Learned estimates of DFT results

ML-r2SCAN+U shifted to the HSE06 gap run on Sr18Ti12O35 (P1) finished: optical birefringence (λ → ∞) = 0.212
ML-r2SCAN meta-GGA run on Mg7CoNiPt7S16 (P2/m) finished: magnetic moment = 0.002 μB per atom